Calculated results with some random noise added

1. fcc Ni, Mg_Ni–V_Ni complex: approximate r2SCAN diffusion barrier (in all three dimensions) 1.27 eV
2. 4H-SiC (space group P63mc), substitutional Mg on the Si sublattice next to N substituting for C: approximate HSE06 energy lowering upon pairing, Mg_Si(-1) + N_C(+1) → Mg_Si–N_C(0) 1.39 eV
3. monoclinic HfO2 (space group P21/c), complex of strontium at a hafnium site and tantalum at a hafnium site: approximate HSE06 binding energy (positive if they attract) (Sr_Hf(-2) + Ta_Hf(0) → Sr_Hf–Ta_Hf(-2)) 0.07 eV
4. zinc-blende CdTe, nearest-neighbour pair of a vacant Cd site and substitutional Ag on the Cd site: approximate HSE06 (remark: Ag_Cd–v_Cd(-3) is lower with its parts further apart; Ag_Cd–v_Cd can rearrange into a lower defect) transition level above valence band (-2/-3) 0.4 eV
5. rhombohedral LaAlO3, one N atom in place of a host O atom paired with one Mg atom in place of a host Al atom at nearest-neighbour distance: approximate HSE06 (remark: Mg_Al–N_O(0) is lower with its parts further apart) binding energy (positive if they attract) (between neutral defects) 1.01 eV
6. MgO, interstitial Cr atom carrying total charge +3, rock-salt, unpaired electrons: 3: approximate HSE06 (remark: 1 of the search's elastic bands or relaxations gave no result, which could hide a lower path; In r2SCAN a form with the displaced host atom further from the guest, or the host further rearranged, lies up to 0.8 eV below the lowest compact form) hopping barrier for long-range diffusion (in all three dimensions) 1.63 eV
7. cubic Sc2O3 (space group Ia-3), F_O substitutional defect in the first coordination shell of the F-on-O substitution: approximate HSE06 0/-1 ionization level above the VBM 5.28 eV
8. α-Al2O3, yttrium in place of one aluminum atom paired with the aluminum vacancy: approximate HSE06 (remark: Y_Al–v_Al(+2) can rearrange into a lower defect; the host may rearrange around Y_Al–v_Al(+2); Y_Al–v_Al can rearrange into a lower defect; v_Al(+2) can rearrange into a lower defect; the host may rearrange around v_Al(+2); v_Al can rearrange into a lower defect) defect-pair binding energy for Y_Al(0) + v_Al(+2) → Y_Al–v_Al(+2) 0.82 eV
9. β-Ga2O3, Ge_Ga-Hf_Ga complex: approximate HSE06 complex binding energy for total charge +2 -0.46 eV
10. c-Si, In_Si-Co_i pair: approximate HSE06 binding energy (positive if they attract) (Fermi level at the conduction band's bottom) 0.58 eV
11. bulk 2H-MoS2, O on S's site next to a vacancy of Mo: approximate HSE06 stabilization energy of the pair in O_S(0) + v_Mo(-1) → O_S–v_Mo(-1) 0.29 eV
12. cubic Y2O3 (space group Ia-3), V_Y defect adjacent to the Si_Y substitutional defect: approximate HSE06 (remark: the host may rearrange around Si_Y–v_Y(-4); Si_Y–v_Y(-4) may not be converged) transition level below conduction band (-2/-4) 0.96 eV
13. wurtzite GaN, C_N-Si_Ga complex: approximate HSE06 binding energy of the 0 complex 1.02 eV
14. hexagonal La2O3 (space group P-3m1), La monovacancy paired with the Ge_La substitutional defect at nearest-neighbour distance: approximate HSE06 (remark: the host may rearrange around Ge_La–v_La(+1); the host may rearrange around Ge_La–v_La(0); Ge_La–v_La can rearrange into a lower defect) transition level below conduction band (+1/0) 4.09 eV
15. wurtzite AlN, 1NN complex of Zr on the Al sublattice with S substituting for N: approximate HSE06 reaction energy gain for S_N(+1) + Zr_Al(+1) → S_N–Zr_Al(+2) -0.15 eV
16. TiO2, In atom at an interstitial site in the +3 charge state, anatase: approximate HSE06 migration barrier (in all three dimensions) 0.87 eV
17. wurtzite BeO, interstitial Zn [0]: approximate r2SCAN hopping barrier for long-range diffusion (within the (0 0 1) plane) 0.99 eV
18. rutile GeO2, Ga_Ge-Si_Ge complex: approximate HSE06 +1/0 level relative to the VBM 0.16 eV
19. tungstenite (WS2) (space group P63/mmc), first-neighbour pair formed by the S vacancy and a single N atom replacing S: approximate HSE06 pair binding energy for a Fermi level at the valence band's top 0.62 eV
20. zinc-blende InP, Mg on In's site next to Zn on In's site: approximate HSE06 ε(0/-2) referenced to the valence band edge -0.04 eV
21. zinc-blende AlAs (space group F-43m), Be_Al-V_Al complex: approximate HSE06 (remark: the host may rearrange around Be_Al–v_Al(0); Be_Al–v_Al can rearrange into a lower defect; v_Al(+1) can rearrange into a lower defect; v_Al can rearrange into a lower defect) complex binding energy for total charge 0 1.52 eV
22. bixbyite In2O3, Ga on In's site: approximate HSE06 location of ε(+1/0) above the valence band edge 0.43 eV
23. HfZrO4 (space group Pc), O vacancy, an ordered alloy: approximate HSE06 transition level above valence band (0/-1) 4.96 eV
24. SrTiO3, substitutional S on the O sublattice diffusing with a O vacancy in charge state +2, tetragonal: approximate r2SCAN migration enthalpy (in all three dimensions) 0.85 eV